Machine-learning estimates, not calculations

With surrogate r2SCAN+rVV10, we obtain for Pm-3m MgPd(111) on Fm-3m Ag(111) a work of separation of 2.32 J/m2.

With surrogate r2SCAN+rVV10, we obtain for Fm3̄m TiN(100) on a C2/c Cu₆Sn₅(110) substrate a work of separation of 1.25 J/m2.

With surrogate r2SCAN+rVV10, we obtain for Cmcm CaAg(001) on a P4/nmm LaCuOSe(101) substrate (remark: this method failed a lab check: work of separation) a work of separation of 1.22 J/m2.

Calculations on Pm3̄m TiRu(100) on a P4₂/mnm RuO₂(100) substrate with surrogate r2SCAN+rVV10 yield a work of separation of 5.74 J/m2.

Calculations on P6₃/mmc CuS(0001) on a Fm3̄m KBr(100) substrate with surrogate r2SCAN+rVV10 (remark: this method failed a lab check: work of separation) yield a work of separation of 0.37 J/m2.

Calculations on Im3̄m Mo(100) on an I4/mcm Cr₅B₃(101) substrate with surrogate r2SCAN+rVV10 yield a work of separation of 5.84 J/m2.

Calculations on Pnma ZrGe(110) on Pm-3m ZrRh3(100) with surrogate r2SCAN+rVV10 yield a work of separation of 4.3 J/m2.

With surrogate r2SCAN+rVV10, we obtain for P4₂/mnm CoGa₃(001) on an I4/mmm TiAl₃(001) substrate a work of separation of 3.59 J/m2.